Please note that all values here are machine-learned estimates of the indicated method's results, not actual calculations or measurements. Some random noise has been added.

With exchange and correlation described by estimated HSE06, the binding energy E_b for neutral pair from neutral constituents (positive if bound) for Al on Ge's site next to As on Ge's site in diamond-cubic Ge (Fd-3m) is 1.7 eV.
Density functional theory with estimated HSE06 puts the binding energy E_b (neutral defects, positive = bound) for Si on Se's site next to interstitial Na in 2H-WSe2 (P63/mmc) at 0.84 eV.
The interface segregation energy (referenced to the dopant inside the semiconductor, negative if the best interface site attracts it) obtained with estimated r2SCAN for the NbAl<sub>3</sub>/Si (111) interface with phosphorus occupying one Si site (remark: an idealized interface) is -0.99 eV.
For reference, the estimated HSE06 pairing energy (neutral pair from neutral constituents, positive means attraction) for the Cl-Ta pair (Cl_{O}–Ta_{i}) in cubic indium sesquioxide is -1.12 eV.
According to estimated HSE06, the pair binding energy for neutral pair from neutral constituents (positive means attraction) for a chlorine interstitial paired with lithium on the yttrium site in cubic Y₂O₃ (Ia3̄) equals 2.01 eV.
Evaluating the interfacial segregation energy for one selenium atom in place of a host Si atom at the IrSi/SiGe (001) interface (remark: an idealized interface) with estimated r2SCAN gives -2.0 eV.
Evaluating the binding energy E$_{b}$ for neutral defects (energy cost of separating the pair) for V$_{\mathrm{O}}$-S$_{\mathrm{O}}$ in tetragonal strontium titanate with estimated HSE06 gives about 0.6 eV.
Going by estimated HSE06, the association energy (neutral pair from neutral constituents, > 0 is attractive) for a cobalt–hydrogen defect pair (Co_Si–Hᵢ) in zincblende SiGe (ordered alloy) should be 2.2 eV.
Turning to RuSi (110) (caesium chloride type) covered first with 5.6 atoms of chlorine per square nanometre and then with TiN (001) (remark: this method has passed no lab check, and failed one on pairs that react), the estimated r2SCAN+rVV10 work of separation amounts to 0.8 J m⁻².
Property: work of separation (relaxed, with the impurity staying on whichever surface gives the lower energy); system: WSi<sub>2</sub> (101) (molybdenum disilicide type) covered first with 8.6e14 atoms/cm² of chlorine and then with Ga (010) (remark: not checked against measurements); estimated r2SCAN value: 0.25 J m⁻².
For interstitial nitrogen at the interface of YIn<sub>3</sub> (relaxed from COD 1539399) on Si (110) (remark: an idealized interface), the bulk-to-interface segregation energy expected from estimated r2SCAN is about -2.7 eV.
Property: interface segregation energy (lowest-energy interface site minus semiconductor bulk site); system: an interstitial iron atom at the interface that SiGe (001) forms with Sr<sub>5</sub>Ge<sub>3</sub> (remark: an idealized interface); estimated r2SCAN value: about -0.8 eV.
Entry for the Ru_i defect trapped by a cluster of one Bi substituted next to a vacancy in diamond cubic Si (Fd-3m) (remark: all defects neutral): estimated HSE06 incremental interstitial binding energy = 3.4 eV.
For an interface between Be (hcp) and Si (110) containing one molybdenum atom in an interstitial position (remark: an idealized interface), the minimum segregation energy (interface minus semiconductor interior, at the most favourable site) expected from estimated r2SCAN is -2.8 eV.
At the estimated r2SCAN level, the dopant segregation energy (best interface site relative to the semiconductor interior, negative if the interface is preferred) for the N_Ge substitutional defect in the interfacial region of Hf<sub>5</sub>Si<sub>3</sub>/Ge (110) (remark: an idealized interface) is -4.77 eV.
Estimated r2SCAN+rVV10 puts the work of separation (relaxed, with the impurity staying on whichever surface gives the lower energy) for Cr (110) on TiSi-terminated Ti<sub>5</sub>Si<sub>3</sub> (10-11) (Mn5Si3 type) with a sheet density of 3.3e14 nitrogen atoms per cm² between them (remark: this method has passed no lab check, and failed one on pairs that react) at about 3.2 J m⁻².
Checked the estimated HSE06 binding energy (positive if they attract) (between neutral defects) for Sn on Zn's site next to interstitial Zn in wurtzite ZnO (P63mc) and got 0.5 eV.
The estimated HSE06 binding energy (positive if they attract) (between neutral defects) for the platinum–sulfur complex (Pt_Si–S_C) in 4H-silicon carbide (P63mc) is about 3.7 eV.
